# Properties predicted by machine learning for materials that may not exist (not first-principles results)

an ML model of a learned potential run on amorphous Ge18Te67S15 finished: density = 5.0 g/cm3
ML-r2SCAN+U run on Ca₂GeIrWO₈ (P2/c) finished: shear modulus G = 72 GPa
ML-r2SCAN meta-GGA run on HfOs on ZnTe(001) finished: interfacial energy per unit area (γ_int) = 1.1 J m-2
ML-G0W0 with spin-orbit coupling run on SrLaAgSeS₂ (Cmcm) finished: estimated VBM–CBM gap = 3.0 eV
ML-r2SCAN meta-GGA run on YbSbO₄ (I4₁/amd), (110) surface plane, from the bulk band edges finished: IP = 7.6 eV
ML-r2SCAN meta-GGA run on Ca2GaAlO5 (Cmc21) (remark: without LO-TO splitting) finished: maximum zone-center phonon frequency (no LO-TO splitting) = 777 1/cm
ML-r2SCAN meta-GGA run on Ir₃Ni gate electrode on amorphous ZrO₂, interfacial oxygen 4.5 nm⁻² (remark: a learned potential made the glass) finished: work of adhesion W_ad for rigid separation = 2.2 J m-2
ML-r2SCAN+rVV10 with HSE06 band edges run on RuAl(110)/ZnTiO₃(101̄4) finished: n-type barrier height = 1.4 eV